Predictions of a model fitted to DFT for possibly hypothetical materials.

With ML-HSE06, we obtain for BeGaSiP₃ (P3₁, #144) a predicted E_gap of 1.85 eV.